Estimates, from a fitted model

Columns: ML-estimated bandgap [eV]; ML-estimated Debye θ [K]; ML-estimated bulk modulus B [GPa]
LaBSe$_{3}$ is 2.1 224 49.1
Cs2AgBiBr5.65I0.35 is 2.2 135 22.9
Nb$_{0.4}$Ta$_{0.6}$O$_{2}$F is 3.5 324 48.7
AgSbS$_{2}$O$_{8}$ is 3.8 270 34.9
CuTi$_{1.15}$Sn$_{0.85}$S$_{4}$ is 0.51 297 64
CaSF (C2/m) is 2.9 395 61
K3BSe3 is 2.9 163 14.6
Zn$_{2}$GaNiAgTe$_{5}$ is 0.78 190 44.2
BaEr$_{0.94}$Ho$_{0.06}$AgSe$_{3}$ is 2.1 211 49.4
Li$_{0.92}$Zn$_{0.08}$Ga$_{0.2}$Ge$_{1.8}$N$_{3}$ is 3.7 624 140
Er0.95Dy0.05CoO3 is 1.5 489 210
AlGe$_{3}$SbTe$_{6}$ is 0.69 183 30.2
Si0.96Ge0.04O2 is 8.3 571 42.9
CaPHO6 is 6.0 427 57
BaFNaO is 5.5 318 57
AlBr0.6Cl2.4 is 6.2 176 11.6
Ge2Sb2Se5 (C2/c) is 1.0 206 41.5
Al$_{0.5}$In$_{0.5}$Sb is 1.1 244 52
Ge0.92La0.08O2 is 4.9 435 95
BaFePbCl$_{9}$ is 2.1 175 22.4
Sr$_{0.9}$Ce$_{0.1}$B$_{6}$ is 1.2 784 162
Mn2Zn3In6Te14 is 1.3 176 30.8
Na0.7Li0.3H6NO6 is 4.5 348 19.4
CsAgSe is 1.7 142 21.5
HfS$_{1.4}$Se$_{0.6}$ is 1.6 217 38.4
CuRhS$_{2}$ (R-3m) is 1.0 284 104
TaAg$_{3}$Te$_{3}$O is 1.4 129 22.9
Ag3BiS3 is 1.6 134 32.2
Ag0.2Li5.8CoBr8 is 3.3 212 23.0
Sn$_{2}$SbInTe$_{5}$ is 0.42 161 33.1
Li$_{1.94}$Na$_{0.06}$ZrTeO$_{6}$ is 4.1 581 127
Zn$_{0.59}$Mg$_{0.41}$Al$_{2}$O$_{4}$ is 6.8 791 207